Estimates, from a fitted model

# ML-estimated dielectric constant; ML-estimated average atomic volume [Å^3]; ML-estimated energy gap [eV]; ML-estimated thermal conductivity [W/(m K)]
NbCeAlO6 is 22.6 12.1 3.1 3.2
AlNbBa2O6 is 22.2 12.7 3.8 3.9
Sm0.8Lu0.2F3 is 10.3 13.1 9.4 2.4
Li6NCl3 is 8.6 15.2 3.5 2.0
TlTaO3 [Amm2, orthorhombic] is 260 14.2 2.9 3.4
GdSr4B3O10 is 10.7 13.6 5.8 1.5
TaZrDyO6 is 25.4 12.4 4.4 2.6
RhGeNbO6 is 18.7 10.5 2.1 5.9